# Values estimated by a neural network for possibly hypothetical materials (not simulated directly)

When the InxGa1−xAs (x = 0.8125)/InxAl1−xP (x = 0.8125) heterojunction, coherently strained to (001)-oriented InP is calculated with ML-HSE06 + spin-orbit coupling (remark: this method failed a lab check), the ΔE_v (first layer relative to the second layer) is 0.57 eV.
We ran ML-HSE06 + spin-orbit coupling on the AlxGa1−xAs (x = 0.6875)/In0.5Al0.5As0.875P0.125 heterojunction, coherently strained to (110)-oriented InP (remark: this method failed a lab check) and found that its ΔE_v (first layer relative to the second layer) is 0.09 eV.